Machine-learning estimates, not calculations

[ML-r2SCAN+rVV10] α-W (110) on top of cubic YbHg (110): ideal work of separation = 2.95 J m⁻²
[ML-r2SCAN+rVV10] Ta-terminated tungsten carbide-structured TaN (101̄2) covered by Ti (0001) (remark: this method has passed no lab check, and failed one on pairs that react): ideal work of separation = 4.23 J m⁻²
[ML-r2SCAN+rVV10] cubic Ta₃Al₂C (100) on top of TiSi₂ (001) [Cmcm]: ideal work of separation = 3.6 J m⁻²
[ML-r2SCAN+rVV10] Zn(0001) on Li2O(111) (antifluorite structure) (remark: this method failed a lab check: a work of adhesion's change between two substrates): ideal work of separation = 0.48 J m⁻²